Surrogate-model predictions

crystal	space group	system	functional	migration barrier [eV]
SiC	F-43m	Mn migration by the interstitial mechanism, 3C, charge 0	estimated r2SCAN	2.39
zinc-blende ZnS	-	vacancy-assisted diffusion of substitutional selenium on sulfur sites, charge state 0	ML-predicted HSE06	2.76